Estimated by a model fitted to DFT

* BaAg5 (10-10) on TiGa3 (101): surrogate r2SCAN+rVV10 work of separation per unit area 2 J/m²